{"compound": "Au4Al3", "space_group": "P6/mmm", "method": "ML-r2SCAN", "phonon-limited resistivity at 300 K [μΩ cm]": 13}
{"compound": "NiS (nickel(II) sulfide)", "space_group": "#225", "method": "ML-r2SCAN", "phonon-limited resistivity at 300 K [μΩ cm]": 21}
{"compound": "LaAuAs", "space_group": "#109", "method": "ML-r2SCAN", "phonon-limited resistivity at 300 K [μΩ cm]": 102}
{"compound": "Nb7N4", "space_group": "#12", "method": "ML-PBEsol", "phonon-limited resistivity at 300 K [μΩ cm]": 53}